amorphous SiO₂/HfO₂ with a mixed-oxide dipole layer (50% Mg, 50% Sr, 10.9×10¹⁴ cations/cm²) was studied in ML-r²SCAN (remark: a learned potential made the glass; this method failed a lab check; the HfO2 is largely crystalline), where its Vt shift equals -0.820 V.

amorphous Ni50La50 oxynitride with 12% N was studied in ML-r²SCAN+rVV10 (remark: a learned potential made the glass), where its E-modulus equals 81 GPa.

Within ML-r²SCAN, a neutral Se vacancy in Sm2GaSe (Cmcm) (Se-rich) is found to have an E_f of 4.84 eV.

The (20-1) surface of monoclinic Cs₂RbAl₃Si₁₈As₅ (Cm) was studied in ML-r²SCAN+rVV10, where its work function equals 3.46 eV.

Fm-3m CoSi2(111) on Cmc21 Rb2S3(110) was studied in ML-r²SCAN+rVV10 with HSE06 band edges (remark: this method failed a lab check), where its barrier height ΦBn equals 1.74 eV.

cubic Co₂ZnSi (Fm-3m) was studied in ML-r²SCAN, where its enthalpy of formation equals -0.24 eV/atom.

Within ML-HSE06 + spin-orbit coupling, Mg0.125Cd0.125Zn0.75O/Al0.5Ga0.5N on In0.125Ga0.875N(0001) (remark: this method failed a lab check) is found to have a VBM of Mg₀.₁₂₅Cd₀.₁₂₅Zn₀.₇₅O relative to Al₀.₅Ga₀.₅N of 0.25 eV.

Na₂Se(111)/BaSrTi₂O₆(110) [perovskite (100)] was studied in ML-r²SCAN+rVV10 with HSE06 band edges, where its VBM of Na₂Se relative to BaSrTi₂O₆ equals 1.90 eV.